Surrogate-model predictions

Q: What does surrogate r2SCAN+rVV10 give for a RuO₂(101)/Ni(111) junction?
A: The ideal work of separation (W_sep) is 2.57 J/m2.

Task: estimate the surrogate r2SCAN+rVV10 result for a MoSi₂(001)/GaS(0001) junction (remark: this method failed a lab check: work of separation).
Answer: ideal work of separation (W_sep) 0.38 J/m2

Q: What does surrogate r2SCAN+rVV10 give for a Zn(0001)/CaO₂(001) junction (remark: this method failed a lab check: work of separation)?
A: The ideal work of separation (W_sep) is 0.83 J/m2.

Task: estimate the surrogate r2SCAN+rVV10 result for P63/mmc V2GaC(0001) on P-3c1 Mg4Ta2O9(0001) (remark: this method failed a lab check: work of separation).
Answer: ideal work of separation (W_sep) 2.65 J/m2

Q: What does surrogate r2SCAN+rVV10 give for Fdd2 Ag2O3(110) on R-3m CuRhO2(10-14)?
A: The ideal work of separation (W_sep) is 2.1 J/m2.

Q: What does surrogate r2SCAN+rVV10 give for a CuAl₂(110)/YSe(100) junction?
A: The ideal work of separation (W_sep) is 1.64 J/m2.

Q: What does surrogate r2SCAN+rVV10 give for a NiAl(110)/Lu₂Sn₂O₇(110) junction (remark: this method failed a lab check: work of separation)?
A: The ideal work of separation (W_sep) is 1.54 J/m2.

Task: estimate the surrogate r2SCAN+rVV10 result for a Pd₃S(110)/LaSn₃(100) junction.
Answer: ideal work of separation (W_sep) 2.84 J/m2

Q: What does surrogate r2SCAN+rVV10 give for a Co₂AlSi₂(01-11)/Nb(110) junction?
A: The ideal work of separation (W_sep) is 4.21 J/m2.

Task: estimate the surrogate r2SCAN+rVV10 result for a Ba₂ZrS₄(001)/KI(100) junction.
Answer: ideal work of separation (W_sep) 0.54 J/m2

Task: estimate the surrogate r2SCAN+rVV10 result for Fm-3m CaTe(100) on P3121 GeO2(10-11).
Answer: ideal work of separation (W_sep) 0.83 J/m2

Q: What does surrogate r2SCAN+rVV10 give for Fm-3m Pt(100) on I4/m Ba2CaWO6(110) (remark: this method failed a lab check: work of separation)?
A: The ideal work of separation (W_sep) is 1.61 J/m2.